Estimates for ideal, clean interfaces

tetragonal BaTiO₃(100) with a rhombohedral LiPb(101̄1) overlayer | surrogate r2SCAN+rVV10 (remark: this method failed a lab check: work of separation) | work of separation: 1.6 J/m²
P63mc AlN(11-20) on Ibam SiS2(100) | surrogate r2SCAN+rVV10 | work of separation: 0.4 J/m²
Pm-3m Pd3Sn(100) on Pnma SnS(100) | surrogate r2SCAN+rVV10 (remark: this method failed a lab check: work of separation) | work of separation: 1.7 J/m²
rhombohedral NaRhO₂(0001) with an orthorhombic RuAs₂(010) overlayer | surrogate r2SCAN+rVV10 | work of separation: 0.9 J/m²
hexagonal CrSi₂(101̄0) with a tetragonal ZnF₂(110) overlayer | surrogate r2SCAN+rVV10 | work of separation: 1.3 J/m²
orthorhombic LaRh(010) with a hexagonal Nb₃Se₄(101̄0) overlayer | surrogate r2SCAN+rVV10 | work of separation: 1.3 J/m²
tetragonal Cr₅B₃(112) with an orthorhombic Ir₂Si(100) overlayer | surrogate r2SCAN+rVV10 | work of separation: 5.1 J/m²
cubic K₂PtCl₆(111) with a hexagonal BaAg₅(0001) overlayer | surrogate r2SCAN+rVV10 (remark: this method failed a lab check: work of separation) | work of separation: 1.2 J/m²
Ir(111) coating on TaSi₂(112̄1) (C40 type) | surrogate r2SCAN+rVV10 (remark: this method has passed no lab check, and failed one on pairs that react) | work of separation: 5 J/m²
tetragonal BaTiO₃(110) with a rock-salt ThP(100) overlayer | surrogate r2SCAN+rVV10 (remark: this method failed a lab check: work of separation) | work of separation: 1.8 J/m²
orthorhombic Cu₃Sn(100) with a B2 TbMg(110) overlayer | surrogate r2SCAN+rVV10 | work of separation: 2.3 J/m²
Fd-3m YNi2(100) on Pm-3m Sr3SnO(100) | surrogate r2SCAN+rVV10 | work of separation: 2.3 J/m²
P-62m Pt2Ge(10-10) on Pm-3m MgAu(110) | surrogate r2SCAN+rVV10 | work of separation: 2.6 J/m²
β-YSF(0001) with a hexagonal TaSi₂(0001) overlayer | surrogate r2SCAN+rVV10 (remark: this method failed a lab check: work of separation) | work of separation: 1.1 J/m²
Pm-3m TiIr3(111) on P-3m1 Hf2N2S(0001) | surrogate r2SCAN+rVV10 (remark: this method failed a lab check: work of separation) | work of separation: 2.7 J/m²
Pb(111) coating on S-terminated Ti₂SC(0001) (211 MAX type) | surrogate r2SCAN+rVV10 (remark: this method has passed no lab check, and failed one on pairs that react) | work of separation: 0.9 J/m²
γ′-Cu₃Al(001) with a TaN(101̄1) [P6̄2m] overlayer | surrogate r2SCAN+rVV10 | work of separation: 2.4 J/m²
tetragonal AlGaAs₂(112) [zincblende (110)] with a tetragonal BaWO₄(001) overlayer | surrogate r2SCAN+rVV10 | work of separation: 0.6 J/m²
TaN(101̄0) [P6̄m2] with a cubic ScAl₃(110) overlayer | surrogate r2SCAN+rVV10 | work of separation: 2.6 J/m²
orthorhombic CaNb₂O₄(100) with a Cu3Au-type PaIr₃(100) overlayer | surrogate r2SCAN+rVV10 (remark: this method failed a lab check: work of separation) | work of separation: 2.4 J/m²
trigonal GeO₂(011̄1) with a CsCl-type SmRh(111) overlayer | surrogate r2SCAN+rVV10 (remark: this method failed a lab check: work of separation) | work of separation: 3.5 J/m²
trigonal Ti₃O(101̄1) with a CsCl-type SmRh(100) overlayer | surrogate r2SCAN+rVV10 | work of separation: 4.6 J/m²
cubic TiCoSb(110) with a tetragonal CuInSe₂(101) overlayer | surrogate r2SCAN+rVV10 | work of separation: 1.6 J/m²
orthorhombic VB(010) with a rhombohedral PdCoO₂(011̄2) overlayer | surrogate r2SCAN+rVV10 | work of separation: 4.1 J/m²